# Predictions of a model fitted to DFT for real and hypothetical materials (not calculations)

| Compound | Space group | Theory | Result |
|---|---|---|---|
| Ca2Hf7Sb2O21 | P21 | ML-HSE06 | ion-clamped dielectric constant 3.8 |
| SrP2SiSe4 | I222 | ML-r²SCAN and r²SCAN+rVV10 | ion-clamped dielectric constant 6.5 |
| B2AsP | P2/m | ML-r²SCAN | optical dielectric constant calculated with r2SCAN 9 |
| ZnCoF6 | P-1 | ML-r²SCAN+U and HSE06 | ion-clamped dielectric constant 3.1 |
| Mn13Fe11O32 | P4/mbm | ML-r²SCAN+U and HSE06 | ion-clamped dielectric constant 5.3 |
| Ag3DyV2O8 | P-3m1 | ML-r²SCAN | ion-clamped dielectric constant 4.6 |
| Li2CN2 | I4/mmm | ML-HSE06, on the structure from r²SCAN | ion-clamped dielectric constant from the HSE06 hybrid functional 2.6 |
| Sr2Ac2TaSbO9 | Pnc2 | ML-HSE06 | ion-clamped dielectric constant 4.0 |
| CaIn10O16 | R3m | ML-r²SCAN | optical dielectric constant calculated with r2SCAN 4.2 |
| Rb2Co(H2As2O7)2·2H2O | P-1 | ML-r²SCAN+U and HSE06 | ion-clamped dielectric constant 2.5 |
| Al2MoF9 | P-3m1 | ML-r²SCAN+U and HSE06 | ion-clamped dielectric constant 2.0 |
| RaP2O6 | P21/c | ML-r²SCAN | ion-clamped dielectric constant 2.6 |
| Ba4BiSbO | I4mm | ML-r²SCAN and r²SCAN+rVV10 | ion-clamped dielectric constant 8 |
| LiSbN2 | I41/amd | ML-HSE06 | ion-clamped dielectric constant 6.6 |
| RaSm2O4 | Cmcm | ML-PBE0 | ion-clamped dielectric constant 3.9 |
| CuSnF6 | R-3 | ML-r²SCAN | optical dielectric constant calculated with r2SCAN 2.5 |